README: all listed values are machine-learned estimates of what the stated method would give and should not be cited as calculations or measurements. Some random noise has been added.

If you need the neutral-interstitial binding energy for the defect in diamond-cubic Ge (Fd-3m) made by adding a single lithium interstitial to a complex of one vacancy and two Be on adjoining lattice sites, ML-HSE06 gives 1.78 eV.
At the ML-HSE06 level, the complex binding energy (positive if bound) for neutral defects for a Mn interstitial defect complexed with an O interstitial defect in elemental silicon-I is 0.8 eV.
ML-HSE06 | the iron-sodium pair (Fe(i)–Na(Ge)) in zinc blende Si0.5Ge0.5 (ordered alloy structure) | Eb (> 0 is attractive) for neutral defects | about 2.6 eV
The predicted sequential binding energy (energy with which the preformed neutral cluster holds one further neutral interstitial) for the complex formed when a single manganese interstitial joins a dopant-vacancy complex of composition Mg3V in diamond-cubic germanium (Fd-3m), using ML-HSE06, is 2.4 eV.
If ML-HSE06 is used for a single nickel interstitial bound to a vacant site bordered by four Ga in substitutional positions in Ge, the resulting interstitial binding energy (relative to the existing neutral cluster and a distant neutral interstitial, positive if bound) is 2.45 eV.
For the sodium interstitial added to a vacancy with four As on neighbouring lattice sites in diamond-cubic Ge (Fd-3m), the ML-HSE06 interstitial detachment energy (cost of moving the added interstitial far from the cluster, all species neutral) is 1.5 eV.
Using ML-HSE06, we find that the trap binding energy (last interstitial only, all species neutral, positive if trapped) for one niobium atom in an interstitial position bound to a vacancy with one C on neighbouring lattice sites in diamond cubic silicon (No. 227) is 4.2 eV.
